RbB3CN2 (space group #63), neutral N-site vacancy, N-rich regime by ML-r²SCAN => ΔEf 7.0 eV
RhPd2 (space group #62), neutral Rh-site vacancy, Rh-rich regime by ML-r²SCAN => ΔEf 1.1 eV